Typical ML-estimated volume per atom of Rb4Th2P5Se17: 29.3 Å³/atom